# Neural-network predictions (not simulated directly)

ML-r2SCAN+rVV10 and r2SCAN run on Sr2ScGaSe5 (Cmc21) finished: hole polaron mass = 1.27 m_e
ML-r²SCAN run on CaLa2Zn4S8 (No. 62) finished: hole polaron mass = 1.26 m_e